About these data: all values are estimated by a machine-learned model of the named method and are neither calculated nor measured. Some random noise has been added.

For a system consisting of the interface between Rh(001) and HfO2(-111) (baddeleyite structure) containing 9.2 Ti atoms per square nanometre (remark: not checked against measurements), the ML-r2SCAN relaxed adhesion energy (work per area to split the interface, minimized over which surface keeps the impurity) is 1.7 J/m2.
For Sn(100) bonded to Sc-ended aluminium diboride-type ScB2(0001) with Cl at a coverage of 0.42 ML in between (remark: not checked against measurements), the relaxed work of adhesion at the ML-r2SCAN level of theory is about 0.6 J/m².
For the interface between Mg(0001) and YOF(0001) (rhombohedral oxyfluoride structure) containing S at an areal density of 5.8 nm^-2 (remark: this method failed a lab check: a work of adhesion's change between two substrates), the relaxed work of separation (impurity left on the energetically preferred surface) at the ML-r2SCAN+rVV10 level of theory is 0.46 J/m².
Evaluating the work of separation (relaxed separated slabs minus the joined interface, per unit area, with the impurity on its preferred side) for the AgMg(110)/ScB2(10-11) (aluminium diboride structure) stack with 2.4 atoms/nm² of O between the layers (remark: this method has passed no lab check, and failed one on pairs that react) with ML-r2SCAN+rVV10 gives 1.5 J/m².
For the Cd(0001)/Mo-ended cubic perovskite-type SrMoO3(001) stack with 2.1 atoms of C per square nanometre between the layers (remark: this method has passed no lab check, and failed one on pairs that react), the relaxed interfacial work of separation expected from ML-r2SCAN+rVV10 is about 1.5 J/m2.
The ML-r2SCAN value of the relaxed work of separation for the Sb(0001)/ruthenium diboride-type RuB2(110) boundary decorated with a sheet density of 6.8e14 Cl atoms per cm² (remark: not checked against measurements) is about 0.05 J/m2.
The ML-r2SCAN value of the work of separation for the Au(111)/wurtzite-type BeO(11-20) interface with 0.80 ML of Zr (remark: not checked against measurements) is about 1.71 J/m2.
Note that the ML-r2SCAN+rVV10 relaxed separation work (lower of the values for leaving the impurity on the film or on the substrate) for the interface between Al(001) and cubic perovskite-type SrVO3(110) containing Zr at a dose of 1.2e15 cm^-2 (remark: this method has passed no lab check, and failed one on pairs that react) is 2.92 J/m2.
In this work, the relaxed work of adhesion for Ni(001) bonded to In2O3(110) (bixbyite structure) with N impurities at 6.9e14 cm⁻² in between (remark: this method failed a lab check: a work of adhesion's change between two substrates) at the ML-r2SCAN+rVV10 level is 1.3 J/m².
With the ML-r2SCAN functional, the work of adhesion (energy per area to part the interface into relaxed surfaces, leaving the impurity where the energy is lower) for a film of Sn(100) on matlockite-type LaOBr(001) with 9.7 S atoms per square nanometre at the interface (remark: not checked against measurements) works out to about 0.13 J/m².
The ML-r2SCAN functional places the relaxed separation energy per unit area for C-ended W2C(110) (ζ-Fe2N structure) covered first with 1.0e15 atoms/cm² of B and then with TiN(001) (remark: not checked against measurements) at about 1.44 J/m2.
